La3Ni6TeMo2As8 in Pmm2 was studied in ML-HSE06, where its estimated VBM–CBM gap equals 0.00 eV.

Within ML-HSE06, sodium yttrium bismuth telluride (Na3YBi2Te6) in C2/m is found to have an estimated VBM–CBM gap of 2.10 eV.

Within ML-G0W0 with spin-orbit coupling, Ag2BeSiSe4 in I-4 is found to have an estimated VBM–CBM gap of 2.67 eV.

Within ML-HSE06, Cl8 Ga3 I1 Se3 Tl2 in Pnma is found to have an estimated VBM–CBM gap of 3.37 eV.

Within ML-HSE06, strontium zinc manganese oxide (Sr6ZnMn4O13) in P21 is found to have an estimated VBM–CBM gap of 3.48 eV.

As1 Bi1 Pd1 Pt1 Sc2 in I212121 was studied in ML-HSE06, where its estimated VBM–CBM gap equals 0.40 eV.

Within ML-HSE06+D3, GeSi15C16 in P3m1 is found to have an estimated VBM–CBM gap of 2.82 eV.

Within ML-HSE06, Ba1 Nb1 O6 Sr1 Ti1 in F-43m is found to have an estimated VBM–CBM gap of 0.00 eV.

C10H12N6O4S2 in P-1 was studied in ML-G0W0 with spin-orbit coupling, where its estimated VBM–CBM gap equals 5.05 eV.

I1 O6 Rb5 in P21/c was studied in ML-HSE06, where its estimated VBM–CBM gap equals 3.37 eV.

Within ML-HSE06, Ba2 Ca1 O5 Si1 in I4/mcm is found to have an estimated VBM–CBM gap of 5.02 eV.

As1 F1 Sr1 Zn1 in P4/nmm was studied in ML-HSE06, where its estimated VBM–CBM gap equals 1.47 eV.